Surrogate-model predictions

ML-predicted HSE06 run on 4H-SiC, fluorine at a silicon site paired with germanium at a carbon site finished: binding energy of the +2 complex = 1.8 eV